Lu2Mg4Ag2Bi2Pb3 in C2/m
functional: ML-r²SCAN+rVV10
bulk modulus: 53 GPa

Cs3Ba6In4Ga3Te18Se4 in Pbcn
functional: ML-r²SCAN and r²SCAN+rVV10
static dielectric constant κ: 13.3

HfO2 in Pca21, Nb on Hf's site
functional: ML-HSE06
remark: further charges may be stable
(0/1-) acceptor level above the valence band: 4.23 eV

amorphous Fe71Zr18Ni11
functional: ML-r2SCAN
remark: a learned potential made the glass
mass per unit volume: 7.58 g/cm3

copper dialuminide/silicon(100) Schottky contact, with segregated Sn
functional: ML-r2SCAN
interfacial energy: 1.06 J/m²

In0.1875Al0.75Ga0.0625As/GaAs0.5625P0.4375 on GaAs(110)
functional: ML-HSE06 with spin–orbit coupling
remark: this method failed a lab check
valence band offset (In0.1875Al0.75Ga0.0625As relative to GaAs0.5625P0.4375): -0.18 eV

amorphous Sn96B4 oxynitride with 51% N
functional: ML-r²SCAN with HSE06's shift
remark: a learned potential made the glass; this method failed a lab check
estimated Tauc gap: 1.69 eV

In0.3125Ga0.6875P/AlP on AlP0.9375Sb0.0625(001)
functional: ML-HSE06 with spin–orbit coupling
remark: this method failed a lab check
conduction band offset (AlP relative to In0.3125Ga0.6875P): -0.58 eV

amorphous Al19.4Ge17.2O63.4
functional: ML-HSE06
remark: a learned potential made the glass
estimated band gap including tail states: 4.80 eV

SrSi2Pr2O8 in P-1
functional: ML-r²SCAN+rVV10
remark: 4f levels left out
estimated energy gap: 5.42 eV

hexagonal lithium peroxide (0001) on a tetragonal magnesium fluoride (100) substrate
functional: ML-r²SCAN+rVV10 with HSE06 band edges
valence band offset (LiO relative to MgF2): 6.48 eV

Ba6Sb2AsI3 in C2/m, neutral I monovacancy, I-rich limit
functional: ML-r2SCAN
energy of formation: 3.85 eV

cubic erbium antimonide (100) on a cubic cadmium sulfide (110) substrate
functional: ML-r²SCAN+rVV10 with HSE06 band edges
remark: this method failed a lab check; 4f levels left out
electron barrier height: 0.16 eV

Hf3Tl gate on a-HfO2
functional: ML-r2SCAN
remark: a learned potential made the glass
work per unit area to separate the interface without relaxation: 2.82 J/m²

NaBr2·6H2O (1 1 0) in C2/m
functional: ML-r²SCAN+rVV10
ionization energy: 6.33 eV

Au, dilute Ba impurity
functional: ML-r2SCAN
solution energy relative to the elemental solute: -0.27 eV